Surrogate-model predictions

aluminum(III) oxide [R-3c], W hopping between interstitial positions, corundum, charge state +1; ML-HSE06; migration barrier 2.64 eV
o-hafnium(IV) oxide [Pca21], Be atom occupying a Hf lattice site complexed with a Re atom occupying a Hf lattice site; estimated HSE06 (remark: shallow levels aren't counted); (5−/4−) CTL above the VBM 5.46 eV
carborundum [F-43m], N hopping between interstitial positions, 3C, charge state -1; ML-r2SCAN; migration barrier 2.33 eV